Estimated by a model fitted to DFT

We ran ML-r²SCAN+rVV10 on Zr3GeO8(001) with a VNi3(001) overlayer (remark: this method failed a lab check: work of separation) and found that its work per unit area to separate the interface into two free surfaces is 3.2 J m-2.
When LaRh(010) with a ScPt(111) overlayer is calculated with ML-r²SCAN+rVV10, the work per unit area to separate the interface into two free surfaces is 2.3 J m-2.
We ran ML-r²SCAN+rVV10 on Fm-3m Cu(100) on Pmmn Cu3Al(001) and found that its work per unit area to separate the interface into two free surfaces is 3.3 J m-2.
We ran ML-r²SCAN+rVV10 on YPtSb(100) with a BAs(100) overlayer and found that its work per unit area to separate the interface into two free surfaces is 1.7 J m-2.
We ran ML-r²SCAN+rVV10 on V3S(100) with a TaC(100) overlayer and found that its work per unit area to separate the interface into two free surfaces is 2.9 J m-2.
We ran ML-r²SCAN+rVV10 on WC(10-10) with a TiSi2(001) (Cmcm) overlayer and found that its work per unit area to separate the interface into two free surfaces is 3.9 J m-2.
We ran ML-r²SCAN+rVV10 on tetragonal PbTiO3(100) with a KMgH3(100) overlayer and found that its work per unit area to separate the interface into two free surfaces is 1 J m-2.
When WSe2(0001) with a trigonal Pr2O3(0001) overlayer is calculated with ML-r²SCAN+rVV10, the work per unit area to separate the interface into two free surfaces is 0.4 J m-2.
When Ca4As2O(101) with a KLaTe2(10-11) overlayer is calculated with ML-r²SCAN+rVV10, the work per unit area to separate the interface into two free surfaces is 1.1 J m-2.
We ran ML-r²SCAN+rVV10 on ScNi2(111) with an Ac(111) overlayer and found that its work per unit area to separate the interface into two free surfaces is 2.9 J m-2.
We ran ML-r²SCAN+rVV10 on Dy2O2Te(103) with a ThRh3(110) overlayer (remark: this method failed a lab check: work of separation) and found that its work per unit area to separate the interface into two free surfaces is 2.1 J m-2.
When C2/m Nb2Se(001) on Im-3m K(110) is calculated with ML-r²SCAN+rVV10, the work per unit area to separate the interface into two free surfaces is 0.6 J m-2.